formula  functional  remark  n-type barrier height [eV]
Fm-3m Ac(111) on F-43m InAs(111)A  ML-r²SCAN+rVV10 with HSE06 band edges  this method failed a lab check  -0.34